{"formula": "orthorhombic O5 V2", "sg": "Pmmn", "xc": "ML-r²SCAN+U", "formation energy [eV/atom]": -2.3}
{"formula": "Y2C/GaN(10-10)", "xc": "ML-r²SCAN", "interface energy [J/m²]": -1.2}
{"formula": "a-SiO2/a-HfO2 heterostructure with a ternary oxide interlayer of 50 cation% Nb and 50 cation% Ta", "xc": "ML-r²SCAN", "remark": "a learned potential made the glass; this method failed a lab check; the HfO2 is largely crystalline", "threshold shift [V]": -0.22}
{"formula": "cubic N8 W1 Y6", "sg": "Fm-3m", "xc": "ML-r²SCAN", "shear modulus [GPa]": 122}
{"formula": "P21/c TaON(100) on P4mm BaTiO3(110)", "xc": "ML-r²SCAN+rVV10", "remark": "this method failed a lab check", "work of separation [J/m²]": 1.9}
{"formula": "GaAs/InxAl1−xP (x = 0.875) heterojunction on a (001) InP substrate", "xc": "ML-HSE06 + SOC", "remark": "this method failed a lab check", "electron barrier from the first layer into the second [eV]": 0.3}
{"formula": "amorphous Si45Ti44Hf11 oxide", "xc": "ML-r²SCAN", "remark": "a learned potential made the glass", "static dielectric constant": 11}
{"formula": "ErCuS2", "sg": "Pnma", "case": "Mg on Cu's site", "xc": "ML-r²SCAN with HSE06 band edges", "remark": "further charges may be stable; 4f levels left out", "transition level above valence band (+1/0) [eV]": 2.6}
{"formula": "Mg9Cu3Rh2O16", "sg": "C2/m", "case": "(100) surface", "xc": "ML-r²SCAN", "surface energy [J/m2]": 1.0}
{"formula": "monoclinic Er3 Ga4 Si4", "sg": "C2/m", "xc": "ML-GGA-PBEsol", "bulk modulus [GPa]": 88}
{"formula": "Mg2Zr2SnPdO8", "sg": "Pc", "xc": "ML-r²SCAN+rVV10, without spin-orbit coupling, over all directions", "mean electron effective mass [m_e]": 2.5}
{"formula": "orthorhombic Al1 Ni4 Pt1", "sg": "Cmmm", "xc": "ML-r²SCAN", "plasma frequency [eV]": 4.6}
{"formula": "triclinic ordered Cs0.375K0.5Rb0.125AgTe(110)", "sg": "P-1", "case": "from the bulk band edges", "xc": "ML-HSE06", "ionization energy [eV]": 3.9}
{"formula": "I41/amd Sn(101) on Immm V3B4(001), fit 3", "xc": "ML-r²SCAN+rVV10", "remark": "this method failed a lab check", "work of separation [J/m²]": 3.2}
{"formula": "CdSe1−xTex (x = 0.875)/MgTe heterojunction on a (001) Cd0.5625Mg0.4375Te substrate", "xc": "ML-HSE06 + SOC", "remark": "this method failed a lab check", "hole barrier from the first layer into the second [eV]": 0.6}
{"formula": "cubic H12 K4 Li1 Mn3", "sg": "Im-3m", "xc": "ML-r²SCAN", "shear modulus [GPa]": 30}
{"formula": "SnS2(0001)/Ru(0001) interface", "xc": "ML-r²SCAN+rVV10", "remark": "this method failed a lab check", "work of separation [J/m²]": 2.8}
{"formula": "Y2SnO2S3", "sg": "Pnma", "xc": "ML-r²SCAN", "mean linear thermal expansion at 300 K [ppm/K]": 11}
{"formula": "orthorhombic Al1 O5 Pt1 Y1", "sg": "Pbam", "case": "Pt vacancy diffusion, ion charge: 2, path: the easiest", "xc": "ML-r²SCAN on a learned potential's paths", "migration barrier [eV]": 2.9}
{"formula": "tetragonal Ge1 Mg1 Mn1(103)", "sg": "P4/nmm", "xc": "ML-r²SCAN", "surface energy [J/m2]": 1.1}
{"formula": "rhombohedral S6 Sc1 Y3(11-23)", "sg": "R-3", "case": "from the bulk band edges", "xc": "ML-HSE06", "ionization energy [eV]": 6.5}
{"formula": "InAs1−xPx (x = 0.9375)/In0.3125Al0.6875As0.375Sb0.625 heterojunction on a (001) In0.125Al0.875Sb substrate", "xc": "ML-HSE06 + SOC", "remark": "this method failed a lab check", "electron barrier from the first layer into the second [eV]": 0.8}
{"formula": "MgGaBS4", "sg": "I-4", "case": "(100) surface", "xc": "ML-r²SCAN", "ionization energy [eV]": 6.5}
{"formula": "monoclinic Ca1 N6 Sc2 Zr3(11-1)", "sg": "C2/m", "xc": "ML-r²SCAN", "surface energy [J/m2]": 1.6}
{"formula": "monoclinic ordered SnSe1.5S0.5", "sg": "C2", "xc": "ML-r²SCAN+rVV10 and PBEsol+U", "static dielectric constant": 11}
{"formula": "monoclinic Cd2 In2 Te5(011)", "sg": "P21", "xc": "ML-r²SCAN", "surface energy [J/m2]": 0.3}
{"formula": "orthorhombic K1 Mn1 Mo2 O8", "sg": "Fdd2", "xc": "ML-r²SCAN+U and HSE06", "static dielectric constant": 8}
{"formula": "Pb2Te3", "sg": "C2/c", "xc": "ML-r²SCAN+rVV10", "mean electron effective mass [m_e]": 0.25}
{"formula": "ZnSi on amorphous HfSiO4 with 2 O/nm² between them", "xc": "ML-r²SCAN", "remark": "a learned potential made the glass", "unrelaxed work of separation [J/m²]": 1.4}
{"formula": "rhombohedral Mg2 S5 Se1 Si1", "sg": "R3", "xc": "ML-r²SCAN+rVV10", "shear modulus [GPa]": 20}
{"formula": "YRh2/Si(001), with Bi segregation", "xc": "ML-r²SCAN", "interface energy [J/m²]": -0.3}
{"formula": "monoclinic ordered K0.5Rb2Li0.5PO4", "sg": "C2", "xc": "ML-r²SCAN", "static dielectric constant": 8}